ML-r²SCAN+rVV10 predicts that Sb2Te3 monolayer on a Ni(111) electrode has a unrelaxed work of separation of 1.55 J/m².